According to ML-DFT-r2SCAN, Hf2Bi3Mo4 in P-3m1 has a density of states at the Fermi level of 0.551 per eV per atom.

According to ML-DFT-r2SCAN, NbAu2Si6 in C222 has a density of states at the Fermi level of 0.278 per eV per atom.

At the ML-DFT-r2SCAN level, rhombohedral Nb5Ti in R3, no. 146 shows a density of states at the Fermi level of 1.38 per eV per atom.

According to ML-DFT-r2SCAN, BaZn5Ga14Pt4 in P4/mmm has a density of states at the Fermi level of 0.309 per eV per atom.

At the ML-DFT-r2SCAN level, rhombohedral Ca4Ti3In5Ni2Ir3 in R3m, no. 160 shows a density of states at the Fermi level of 0.621 per eV per atom.

At the ML-DFT-r2SCAN level, orthorhombic Y3RhAu in Cmcm, no. 63 shows a density of states at the Fermi level of 0.694 per eV per atom.

At the ML-DFT-r2SCAN level, rhombohedral Ti4MoC3N2 in R-3m, no. 166 shows a density of states at the Fermi level of 0.314 per eV per atom.

At the ML-DFT-r2SCAN level, Nb2CBi2 in P-3m1 shows a density of states at the Fermi level of 0.444 per eV per atom.

According to ML-DFT-r2SCAN, orthorhombic Pd2In2AlSn3 in Pmmm, no. 47 has a density of states at the Fermi level of 0.332 per eV per atom.

According to ML-DFT-r2SCAN, tetragonal Te2AuZn5 in I4/mmm, no. 139 has a density of states at the Fermi level of 0.248 per eV per atom.

At the ML-DFT-r2SCAN level, tetragonal Zr6AgAu in I4/mmm, no. 139 shows a density of states at the Fermi level of 0.637 per eV per atom.

At the ML-DFT-r2SCAN level, Zn4Ge3B in Pm shows a density of states at the Fermi level of 0.180 per eV per atom.